According to ML-r2SCAN+rVV10 shifted to the HSE06 gap, C12H14N8Se2 (C2/c) has an α_direct at λ = 589 nm of 0.0 per μm.
At the ML-r2SCAN+rVV10 shifted to the HSE06 gap level, PbUSn2S6 (R3) shows an α_direct at λ = 589 nm of 18.7 per μm.
At the ML-r2SCAN+rVV10 shifted to the HSE06 gap level, ScYTe3 (Cmcm) shows an α_direct at λ = 589 nm of 13.1 per μm.
According to ML-r2SCAN shifted to the HSE06 gap, Na6O(SbO4)Cl (F-43m) has an α_direct at λ = 589 nm of 0.0 per μm.
According to ML-r2SCAN shifted to the HSE06 gap, RhF2 (Pnnm) has an α_direct at λ = 589 nm of 0.0 per μm.
According to ML-r2SCAN shifted to the HSE06 gap, RbSb2Se4(PSe4) (C2/c) has an α_direct at λ = 589 nm of 5.9 per μm.
At the ML-r2SCAN+rVV10 shifted to the HSE06 gap level, Tc2O5(SO4)2 (Pba2) shows an α_direct at λ = 589 nm of 0.0 per μm.
According to ML-r2SCAN shifted to the HSE06 gap, LaSc(BO3)2 (P-1) has an α_direct at λ = 589 nm of 0.0 per μm.
According to ML-r2SCAN+U shifted to the HSE06 gap, ZnV3O4F4 (Pm) has an α_direct at λ = 589 nm of 8.3 per μm.
According to ML-r2SCAN+rVV10 shifted to the HSE06 gap, C13H13BrN4O (P-1) has an α_direct at λ = 589 nm of 0.0 per μm.
At the ML-r2SCAN+U shifted to the HSE06 gap level, Cs2LiMnF6 (Cmce) shows an α_direct at λ = 589 nm of 0.0 per μm.
At the ML-r2SCAN+rVV10 shifted to the HSE06 gap level, KF (P4/nmm) shows an α_direct at λ = 589 nm of 0.0 per μm.